Machine-learning estimates, not calculations

{"compound": "Fm-3m ZrN(100) on P212121 KAs(001)", "method": "ML-r2SCAN+rVV10", "remark": "this method failed a lab check: work of separation", "work of interfacial separation [J/m2]": 0.49}
{"compound": "Pm-3m ZrIr3(100) on Pm-3m MgAg(111)", "method": "ML-r2SCAN+rVV10", "work of interfacial separation [J/m2]": 3.77}